Neural-network predictions for known or invented materials (not calculations).

| compound | theory | remark | φBn [eV] |
|---|---|---|---|
| P4/mbm YB4(100) on P21/c Ba3As14(011) | ML-r2SCAN+rVV10 with HSE06 band edges | this method failed a lab check | 0.76 |
| copper dialuminide (110) deposited on tetragonal hafnium oxide (001) | ML-r2SCAN+rVV10 with HSE06 band edges | this method failed a lab check | 1.20 |
| Im-3m Fe(110) on P4/nmm WO3(001) | ML-r2SCAN+rVV10 with HSE06 band edges | this method failed a lab check | -0.82 |
| sodium(111) deposited on gold(I) bromide (001) | ML-r2SCAN+rVV10 with HSE06 band edges | this method failed a lab check | 0.88 |
| P6/mmm ThNi2(10-10) on I-42d ZnGeAs2(101) | ML-r2SCAN+rVV10 with HSE06 band edges | this method failed a lab check | 0.66 |
| cubic tantalum nitride (100) deposited on lanthanum disilicate (011) | ML-r2SCAN+rVV10 with HSE06 band edges | this method failed a lab check | 2.65 |
| bismuth(0001) deposited on tetragonal zirconia(100) | ML-r2SCAN+rVV10 with HSE06 band edges | this method failed a lab check | 2.46 |
| tantalum nitride (101̄0) [P6̄2m] deposited on rhombohedral germanium telluride (112̄0) | ML-r2SCAN+rVV10 with HSE06 band edges | this method failed a lab check | 0.53 |